Estimated by a model fitted to DFT

film of SeO2(100) on AgAlS2(110) by estimated r2SCAN+rVV10 => work of separation 0.56 J/m²